About these data: all values are estimated by a machine-learned model of the named method and are neither calculated nor measured. Some random noise has been added.

Property: relaxed separation work (lower of the values for leaving the impurity on the film or on the substrate); system: an overlayer of W(110) on NbN(110) (rock salt structure) with Al impurities at 6.1e14 cm⁻² at the buried interface (remark: this method has passed no lab check, and failed one on pairs that react); ML-predicted r2SCAN+rVV10 value: about 4.0 J/m².
Our ML-predicted r2SCAN estimate of the segregation energy per atom (most stable interface position minus a position inside the semiconductor) for an interstitial O atom at the interface between V3Si and Si(110) (remark: an idealized interface) is 0.1 eV.
If you need the neutral-state binding energy for the Mo-on-Ge substitution adjacent to one Be atom in place of a host Ge atom in germanium, ML-predicted HSE06 gives -0.02 eV.
In this work, the interfacial work of separation (both surfaces relaxed, impurity retained by the one that binds it more strongly) for a film of Pt(111) on SrF2(110) (fluorite structure) with 12.8 O atoms per square nanometre at the interface (remark: not checked against measurements) at the ML-predicted r2SCAN level is about 0.5 J/m².
Within the ML-predicted r2SCAN approximation, the segregation energy (final minus initial energy as the dopant leaves the semiconductor interior for the best interface site) for NbGe2 on Si(110) with the Ru_i defect at the interface (remark: an idealized interface) takes the value -2.47 eV.
For In(101)/Mo-ended cubic perovskite-type SrMoO3(001) with 0.50 ML of B between film and substrate (remark: this method has passed no lab check, and failed one on pairs that react), the work of adhesion (energy per area to part the interface into relaxed surfaces, leaving the impurity where the energy is lower) at the ML-predicted r2SCAN+rVV10 level of theory is 1.3 J/m².
Question: For the Mn interstitial bound to a vacancy decorated with four C on adjacent substitutional sites in Ge (Fd-3m) (remark: all defects neutral), what is the stepwise interstitial binding energy in ML-predicted HSE06? Answer: about 3.0 eV.
Estimated pair binding strength (energy by which the neutral pair lies below its separate neutral constituents) for the Y_Ge substitutional defect in the first coordination shell of the N interstitial in Ge (Fd-3m) (ML-predicted HSE06): about 2.44 eV.
We report the ML-predicted r2SCAN segregation energy per atom (most stable interface position minus a position inside the semiconductor) for one Cu atom in an interstitial position at the interface that Si(001) forms with amorphous In0.8Nb0.2O1.7 (remark: an idealized interface; a learned potential made the glass) as -0.28 eV.
If you need the dopant segregation energy for Ga at a site normally held by Si placed at the Zr5Ge3-on-Si(001) interface (remark: an idealized interface), ML-predicted r2SCAN gives -1.14 eV.
